Surrogate-model predictions

* cubic LaPd₃ (100) grown on rhombohedral RbTmS₂ (0001): ML-predicted r²SCAN+rVV10 (remark: this method failed a lab check: work of separation) work of separation (WoS) 0.5 J m-2
* monoclinic PbTi₃O₇ (100) grown on orthorhombic GeSe (001): ML-predicted r²SCAN+rVV10 work of separation (WoS) 0.6 J m-2